Surrogate-model predictions for real and hypothetical materials.

Calculations on amorphous SiO2/HfO2 with an oxide layer of Mo, at 10.9×10¹⁴ cations/cm² with ML-r2SCAN meta-GGA (remark: a learned potential made the glass; this method failed a lab check; the HfO2 is largely crystalline) yield a ΔV$_T$ of -0.245 V.